C2/m ZnV2O6(10-1) on I-42d CuInTe2(110)
functional: ML-r2SCAN+rVV10 with HSE06 band edges
valence band lineup (ZnV2O6 measured from CuInTe2): -3.0 eV

CdSnAs2 (110) (I-42d) on top of BAs (110) (F-43m)
functional: ML-r2SCAN+rVV10 with HSE06 band edges
valence band lineup (CdSnAs2 measured from BAs): -0.2 eV

MgGeAs2 (001) (I-42d) on top of AlP (110) (F-43m)
functional: ML-r2SCAN+rVV10 with HSE06 band edges
valence band lineup (MgGeAs2 measured from AlP): 0.9 eV

Na2S5 (110) (Pnma) on top of Nb2Se5 (100) (C2/c)
functional: ML-r2SCAN+rVV10 with HSE06 band edges
valence band lineup (Na2S5 measured from Nb2Se5): -0.1 eV

Si (111) (Fd-3m) on top of SrTiO3 (100) (Pm-3m)
functional: ML-r2SCAN+rVV10 with HSE06 band edges
valence band lineup (Si measured from SrTiO3): 2.6 eV

LiNbO2 (0001) (P6_3/mmc) on top of BaSnF6 (11-20) (R-3)
functional: ML-r2SCAN+rVV10 with HSE06 band edges
valence band lineup (LiNbO2 measured from BaSnF6): 6.9 eV

P42/mnm GeO2(100) on C2/c BiVO4(11-1), fit 2
functional: ML-r2SCAN+rVV10 with HSE06 band edges
valence band lineup (GeO2 measured from BiVO4): -2.1 eV

BaO2 (110) (I4/mmm) on top of BaHI (001) (P4/nmm)
functional: ML-r2SCAN+rVV10 with HSE06 band edges
valence band lineup (BaO2 measured from BaHI): 1.1 eV